Estimates for ideal, clean interfaces

ScBO₃(101̄1)/SrBiO₃(101̄) was studied in surrogate r²SCAN+rVV10, where its work of separation per unit area equals 1.02 J m-2.
Within surrogate r²SCAN+rVV10, Pnma Co2Si(001) on R-3m Bi2Se3(0001) (remark: this method failed a lab check: work of separation) is found to have a work of separation per unit area of 1.42 J m-2.
Nb₅B₆(010)/Ca₄Sb₂O(001) was studied in surrogate r²SCAN+rVV10 (remark: this method failed a lab check: work of separation), where its work of separation per unit area equals 2.01 J m-2.
Within surrogate r²SCAN+rVV10, Yb(110)/TiGe₂(111) is found to have a work of separation per unit area of 2.25 J m-2.
Within surrogate r²SCAN+rVV10, ZrB₂(0001)/Li(110) is found to have a work of separation per unit area of 3.68 J m-2.
Within surrogate r²SCAN+rVV10, Pt(110)/cubic C(110) (remark: this method failed a lab check: work of separation) is found to have a work of separation per unit area of 4.45 J m-2.
YPd₃(110)/Li(110) was studied in surrogate r²SCAN+rVV10, where its work of separation per unit area equals 2.59 J m-2.
Within surrogate r²SCAN+rVV10, Ru₄Si₃(001)/NbGa₃(112) is found to have a work of separation per unit area of 3.31 J m-2.
Within surrogate r²SCAN+rVV10, CeO₂(110)/SrCN₂(011̄2) is found to have a work of separation per unit area of 1.45 J m-2.
Pd₅B₂(100)/YNi₂(110) was studied in surrogate r²SCAN+rVV10, where its work of separation per unit area equals 3.57 J m-2.
TiO₂(101) [P4₂/mnm]/KYS₂(101̄4) was studied in surrogate r²SCAN+rVV10, where its work of separation per unit area equals 0.75 J m-2.
Within surrogate r²SCAN+rVV10, I4/mmm MoSi2(001) on Im-3m W(100) is found to have a work of separation per unit area of 5.96 J m-2.
LaBi(100)/BaSe(100) was studied in surrogate r²SCAN+rVV10 (remark: this method failed a lab check: work of separation), where its work of separation per unit area equals 0.96 J m-2.
Within surrogate r²SCAN+rVV10, ScNiBi(110)/RbSmO₂(101̄4) is found to have a work of separation per unit area of 0.98 J m-2.
CrCl₃(0001)/Mg₂NF(001) was studied in surrogate r²SCAN+rVV10, where its work of separation per unit area equals 0.33 J m-2.
Within surrogate r²SCAN+rVV10, a film of Y(0001) on GaPO₄(011̄2) (remark: this method failed a lab check: a work of adhesion's change between two substrates) is found to have an interface separation energy of 2.79 J m-2.
Zn(0001)/CuMnAs(001) was studied in surrogate r²SCAN+rVV10, where its work of separation per unit area equals 2.47 J m-2.
Within surrogate r²SCAN+rVV10, SrTl(111)/BaMg₂As₂(0001) (remark: this method failed a lab check: work of separation) is found to have a work of separation per unit area of 0.96 J m-2.
MgF₂(110)/CdZnTe₂(112) [zincblende (110)] was studied in surrogate r²SCAN+rVV10, where its work of separation per unit area equals 0.53 J m-2.
InTe(110)/CoGe₂(110) was studied in surrogate r²SCAN+rVV10, where its work of separation per unit area equals 1.51 J m-2.
Within surrogate r²SCAN+rVV10, HfTe₃(001)/cubic CdS(100) (remark: this method failed a lab check: work of separation) is found to have a work of separation per unit area of 0.33 J m-2.
Within surrogate r²SCAN+rVV10, a film of Ta(110) on PbO(001) (remark: this method failed a lab check: a work of adhesion's change between two substrates) is found to have an interface separation energy of 0.81 J m-2.
IrO₂(110)/TaIrTe₄(001) was studied in surrogate r²SCAN+rVV10, where its work of separation per unit area equals 0.83 J m-2.
Within surrogate r²SCAN+rVV10, NbP(101)/KDyS₂(101̄4) (remark: this method failed a lab check: work of separation) is found to have a work of separation per unit area of 0.98 J m-2.
Within surrogate r²SCAN+rVV10, P4/mmm Sr2Nb5O9(001) on I4mm BaSrTi2O6(110) [perovskite (100)] (remark: this method failed a lab check: work of separation) is found to have a work of separation per unit area of 3.35 J m-2.
Al(100)/LaPt₂(110) was studied in surrogate r²SCAN+rVV10, where its work of separation per unit area equals 2.96 J m-2.
Within surrogate r²SCAN+rVV10, a film of Y(0001) on quartz-type GeO₂(0001) (remark: this method failed a lab check: a work of adhesion's change between two substrates) is found to have an interface separation energy of 3.21 J m-2.
Imm2 Cu2SnTe3(101) on P4/mmm NbIr(101) was studied in surrogate r²SCAN+rVV10, where its work of separation per unit area equals 2.2 J m-2.
Within surrogate r²SCAN+rVV10, TbAs(100)/PbSe(100) (remark: this method failed a lab check: work of separation) is found to have a work of separation per unit area of 0.53 J m-2.
Within surrogate r²SCAN+rVV10, Pm-3m TmMg(100) on Fd-3m Si(110) (remark: this method failed a lab check: work of separation) is found to have a work of separation per unit area of 3.23 J m-2.
LaCu₂(101̄1)/Ge₄As₂Te₇(0001) was studied in surrogate r²SCAN+rVV10 (remark: this method failed a lab check: work of separation), where its work of separation per unit area equals 1.27 J m-2.
TlErS₂(0001)/trigonal La₂O₃(0001) was studied in surrogate r²SCAN+rVV10, where its work of separation per unit area equals 0.28 J m-2.